Be5 Cs1 Na4 Np1 O11 [Immm, no. 71], at 300 K | ML-r2SCAN meta-GGA | κL (isotopically pure) 2.4 W/m·K
Ag1 As1 O2 [Pbca, no. 61], at 300 K | ML-r2SCAN meta-GGA | κL (isotopically pure) 1.0 W/m·K
Ca2 F1 O4 V1 [P21/c, no. 14], at 300 K | ML-r2SCAN meta-GGA | κL (isotopically pure) 2.5 W/m·K
Mn6 Pd1 Rb4 S10 [P-4, no. 81], at 300 K | ML-r2SCAN+rVV10 | κL (isotopically pure) 0.9 W/m·K